Machine-learning estimates, not calculations

At the surrogate r²SCAN+rVV10 level, I4/mmm WSi2(101) on I-42d CuPN2(100) (remark: this method failed a lab check: work of separation) shows a W_sep of 2.79 J m-2.
According to surrogate r²SCAN+rVV10, P-6m2 TaN(10-11) on Cmcm CsCuO(110) (remark: this method failed a lab check: work of separation) has a W_sep of 0.46 J m-2.
At the surrogate r²SCAN+rVV10 level, Cu(110)/ErMg(110) shows a W_sep of 2.89 J m-2.
According to surrogate r²SCAN+rVV10, Ni(001) in contact with antifluorite-structured Na₂O(110) (remark: this method failed a lab check: a work of adhesion's change between two substrates) has a W_sep of 1.41 J m-2.